Zr2ZnAl3 (P63/mmc) / ML-r2SCAN / estimated band gap 0.00 eV